Approximate values from a learned model (not calculations)

| Compound | Symmetry | Theory | Remark | Predicted band gap Eg [eV] |
|---|---|---|---|---|
| Ba₂Ca₂N₆SrTi₂ | P1, No. 1 | ML-HSE06 | - | 2.58 |
| Pr₃Sb₄Si₃ | I4̄3d, No. 220 | ML-HSE06 | 4f levels left out | 0.00 |
| BaLaO₃Pd | Cmcm, No. 63 | ML-HSE06 | - | 0.07 |
| Sr3SeO6 | Cc | ML-QSGW | - | 6.67 |